{"formula": "HoIrPb", "sg": "No. 189", "xc": "ML-r²SCAN", "optical absorption per unit volume of a small spherical particle in water between 400 and 700 nm [μm²/μm³]": 11.1}
{"formula": "filled skutterudite BaFe₄P₁₂", "xc": "ML-r²SCAN", "optical absorption per unit volume of a small spherical particle in water between 400 and 700 nm [μm²/μm³]": 4.39}
{"formula": "La₅RuZn₂", "sg": "No. 115", "xc": "ML-r²SCAN", "optical absorption per unit volume of a small spherical particle in water between 400 and 700 nm [μm²/μm³]": 17.0}
{"formula": "ScTiCSb", "sg": "No. 187", "xc": "ML-r²SCAN", "optical absorption per unit volume of a small spherical particle in water between 400 and 700 nm [μm²/μm³]": 17.1}
{"formula": "MnPdAl₂", "sg": "No. 139", "xc": "ML-r²SCAN", "optical absorption per unit volume of a small spherical particle in water between 400 and 700 nm [μm²/μm³]": 15.7}
{"formula": "MgTa₂Ru₅W₂", "sg": "No. 166", "xc": "ML-r²SCAN", "optical absorption per unit volume of a small spherical particle in water between 400 and 700 nm [μm²/μm³]": 6.73}
{"formula": "La6Sc2AuN", "sg": "Pm-3m", "xc": "ML-r2SCAN+rVV10", "optical absorption per unit volume of a small spherical particle in water between 400 and 700 nm [μm²/μm³]": 23.0}
{"formula": "La₂RuGe₂", "sg": "No. 166", "xc": "ML-r²SCAN", "optical absorption per unit volume of a small spherical particle in water between 400 and 700 nm [μm²/μm³]": 14.8}